Estimates only: a machine-learned model predicted what each named method would give, and no value below is a calculation or measurement. Some random noise has been added.

Note on the S interstitial located at the Si(110)/Pb (fcc) boundary (remark: an idealized interface): segregation energy (negative when the best interface site is more stable than a site inside the semiconductor) with ML-estimated r2SCAN meta-GGA is about -2.93 eV.
If you need the E_bind for neutral pair from neutral constituents (positive if bound) for P on O's site next to interstitial Au in β-Ga2O3 (C2/m), ML-estimated HSE06 hybrid DFT gives 0.5 eV.
The ML-estimated r2SCAN meta-GGA number for the interface segregation energy (referenced to the dopant inside the semiconductor, negative if the best interface site attracts it) of an interface between Hf<sub>2</sub>Cu and Ge(100) containing the S-on-Ge substitution (remark: an idealized interface) is -3.0 eV.
Question: For Pt(111) deposited over C impurities at 9.0e14 cm⁻² on B-terminated TiB<sub>2</sub>(0001) (remark: not checked against measurements), what is the impurity-modified work of separation in ML-estimated r2SCAN meta-GGA? Answer: 2.2 J/m².
At the ML-estimated HSE06 hybrid DFT level, the binding energy (positive if they attract) (between neutral defects) for Sc on Ge's site next to interstitial Zr in zinc-blende SiGe (F-43m, an ordered alloy) is 2.1 eV.
The table lists the ML-estimated r2SCAN meta-GGA relaxed work of separation for the Ag(111)/α-cristobalite-type SiO<sub>2</sub>(111) boundary decorated with F at 12.4 atoms per nm² (remark: not checked against measurements) as about 0.70 J/m².
Note that the ML-estimated HSE06 hybrid DFT binding energy (positive if they attract) (between neutral defects) for a complex of an interstitial palladium atom and an interstitial platinum atom (Pd_i–Pt_i) in rhombohedral AlLaO3 (R-3c, No. 167) is 1.4 eV.
Property: best-site segregation energy (interface minus semiconductor interior); system: the H_i defect at the Ge(110) face beneath a layer of LaSi (FeB type) (remark: an idealized interface); ML-estimated r2SCAN meta-GGA value: about -1.19 eV.
The entry for Co on Zr's site next to interstitial Na in HfZrO4 (Pc, an ordered alloy) records the ML-estimated HSE06 hybrid DFT association energy for neutral defects (> 0 is attractive) as 5.3 eV.
Note that the ML-estimated r2SCAN meta-GGA dopant segregation energy (best interface site relative to the semiconductor interior, negative if the interface is preferred) for an interface between PdGa and Si(100) containing an extra Ru atom between lattice sites (remark: an idealized interface) is -0.7 eV.
